ML-r2SCAN gives Ag2VO2(SbO4) (P-1) an effective mass of holes of 6 m₀.

ML-r²SCAN+rVV10 gives triclinic C₂₂H₂₆Br₂N₂O₂ (#2) an effective mass of holes of 8 m₀.

ML-r²SCAN+rVV10 gives C9H13Bi3O5 (P21) an effective mass of holes of 2.4 m₀.

an ML model of a calculation of effective masses (r²SCAN on HSE06's structure, without spin-orbit coupling) gives tetragonal As₇MoO₂₄Sb₇ (#83) an average effective mass of holes of 12 m₀.

ML-r²SCAN+rVV10 predicts that triclinic C₆H₂₆N₄O₁₀S₂ (#2) has an effective mass of holes of 17 m₀.

ML-r²SCAN+rVV10 predicts that rhombohedral Cl₁₈GdKNb₆ (#146) has an effective mass of holes of 7 m₀.

ML-r2SCAN predicts that tetragonal Ba₂H₅Mn (#107) has an effective mass of holes of 5 m₀.

ML-r²SCAN+rVV10 gives C7H5CdN3Se2 (P21/c) an effective mass of holes of 4 m₀.

ML-r2SCAN gives monoclinic CdGa₂Se₃ (#12) an effective mass of holes of 0.7 m₀.

ML-r2SCAN gives cubic As₂Pt₂S₇ (#227) an effective mass of holes of 1.0 m₀.

ML-r²SCAN+U gives trigonal Cd₃Cs₄F₁₈Pd₂Sr₂ (#157) an effective mass of holes of 12 m₀.

ML-r²SCAN+rVV10 predicts that Ag2RaSiS4 (I-42m) has an effective mass of holes of 0.7 m₀.

ML-r2SCAN gives orthorhombic Al₂F₆Si (#58) an effective mass of holes of 2.7 m₀.

ML-r2SCAN gives monoclinic Ba₂CaO₆Pu (#12) an effective mass of holes of 10 m₀.

ML-r²SCAN+rVV10 predicts that monoclinic GeKRbS₃ (#12) has an effective mass of holes of 2.7 m₀.

ML-r²SCAN+rVV10 gives orthorhombic BaIn₂Te₄ (#66) an effective mass of holes of 0.7 m₀.

ML-r²SCAN+U predicts that monoclinic GeO₈Rh₂Zn₃ (#12) has an effective mass of holes of 3.0 m₀.

ML-r²SCAN+rVV10 gives monoclinic Cl₄Cs₂InRb (#10) an effective mass of holes of 5 m₀.

ML-r2SCAN gives Sc2MoN4 (Fd-3m) an effective mass of holes of 0.7 m₀.

ML-r²SCAN+rVV10 predicts that orthorhombic BiCl₆Tb (#38) has an effective mass of holes of 1.7 m₀.

ML-r2SCAN predicts that monoclinic caesium tetratitanate (Cs₂Ti₄O₉) (#12) has an effective mass of holes of 11 m₀.

ML-r2SCAN gives Dy2Ti4O11 (C2/c) an effective mass of holes of 6 m₀.

ML-r2SCAN gives monoclinic ordered Ba₀.₇₅Sr₂.₂₅SeO₆ (#12) an effective mass of holes of 5 m₀.

ML-r²SCAN+U predicts that orthorhombic CoO₅RaTm₂ (#71) has an effective mass of holes of 6 m₀.